Machine-learning estimates, not calculations

ML-estimated hybrid DFT (HSE06) gives Ga on O's site next to interstitial Fe in alpha-quartz GeO2 (P3121) a binding energy ((Ga_O-Fe_i) (q = +2) formed from Ga_O (q = +1) + Fe_i (q = +1), energy cost of separating the pair) of 0.67 eV.